Estimates, from a fitted model

Each compound, then its ML-estimated highest Raman-active frequency [wavenumbers]
rhombohedral Sr₂Cr₇S₁₁.₂Se₂.₈ [R3̄m] = 378
KCo2Mo2H3O10 = 1948
Fe₄Al₃NdO₁₂ = 779
CaTePb2O6 = 738
Cu₀.₂Ag₀.₈Cl = 181
LiBr₀.₁₂Cl₀.₈₈ = 237
RhFeF₆ = 596
Ca₃In₀.₅₂Co₁.₄₈O₆ = 661
tetragonal NaClF₄ [I4/mcm] = 672
Bi₂MnO₄ = 604
Ce3Gd3Ta3I10 = 205
CuN12 = 2327
Rb₅Li₂Sm₄H₂₁Pd = 1390
rhombohedral CdCs₄P₂ [R3̄m] = 341
LiSmTiO4 = 791
tetragonal Mn₄Y₈Sr₅O₂₁ [I4/m] = 668
SmGaSe3 = 263
tetragonal ZnGeSb₂ [I4̄2d] = 237
Lu₃Ca₄AgO₉ = 650
tetragonal Rb₀.₀₅Cs₀.₉₅O₁.₈₇ [I4/mmm] = 1132
AlAg₃As₂ = 292
GaV₂Er₃O₁₁ = 878
Er₀.₈₄Te₀.₅S₀.₅ = 286
Tl₃SbSe₃ = 204
MgSr₂TeO₆ = 789
Zr₃SiC₂ = 613
Gd₂InCo₂PPt₇ = 305
tetragonal MnPd₀.₂Au₁.₈ [I4/mmm] = 194
NdCo4B4O13 = 1282
EuAl8Cu7Ni4O26 = 740
FeSiP2 = 513
Gd₀.₉₅Pr₀.₀₅Fe₃B₄O₁₂ = 1310